I4/mcm TiSb2(110) on R-3m KDyS2(0001)
functional: ML-r2SCAN+rVV10 with HSE06 band edges
remark: this method failed a lab check; 4f levels left out
n-type Schottky barrier height: 2.93 eV

In(101) (I4/mmm) contact on BaSe3(100) (P-421m)
functional: ML-r2SCAN+rVV10 with HSE06 band edges
remark: this method failed a lab check
n-type Schottky barrier height: 0.62 eV

YB12(100) (Fm-3m) contact on ZrGeO4(001) (I41/a)
functional: ML-r2SCAN+rVV10 with HSE06 band edges
remark: this method failed a lab check
n-type Schottky barrier height: 1.22 eV

Fm-3m Cu(100) on R-3m B6As(01-12)
functional: ML-r2SCAN+rVV10 with HSE06 band edges
remark: this method failed a lab check
n-type Schottky barrier height: 1.55 eV

Zr(10-10) (P63/mmc) contact on Ca2SnO4(010) (Pbam)
functional: ML-r2SCAN+rVV10 with HSE06 band edges
remark: this method failed a lab check
n-type Schottky barrier height: 0.38 eV

NbRu(101) (P4/mmm) contact on GaP(100) (F-43m)
functional: ML-r2SCAN+rVV10 with HSE06 band edges
remark: this method failed a lab check
n-type Schottky barrier height: 1.45 eV

MoTe2(001) (P21/m) contact on CaGa2As2(10-14) (R-3m)
functional: ML-r2SCAN+rVV10 with HSE06 band edges
remark: this method failed a lab check
n-type Schottky barrier height: 0.94 eV

RuAl(110) (Pm-3m) contact on TiS2(0001) (P-3m1)
functional: ML-r2SCAN+rVV10 with HSE06 band edges
remark: this method failed a lab check
n-type Schottky barrier height: 0.21 eV

P63/mmc Ru(10-10) on Ia-3 Dy2O3(110)
functional: ML-r2SCAN+rVV10 with HSE06 band edges
remark: this method failed a lab check; 4f levels left out
n-type Schottky barrier height: 2.00 eV

Pt2Si3(0001) (P63/mmc) contact on RuS2(100) (Pa-3)
functional: ML-r2SCAN+rVV10 with HSE06 band edges
remark: this method failed a lab check
n-type Schottky barrier height: 0.19 eV

TbTe(100) (Fm-3m) contact on BaMg2Bi2(0001) (P-3m1)
functional: ML-r2SCAN+rVV10 with HSE06 band edges
remark: this method failed a lab check; 4f levels left out
n-type Schottky barrier height: 0.24 eV

Zn(0001) (P63/mmc) contact on ON2Te4(0001) (R-3m)
functional: ML-r2SCAN+rVV10 with HSE06 band edges
remark: this method failed a lab check
n-type Schottky barrier height: 0.01 eV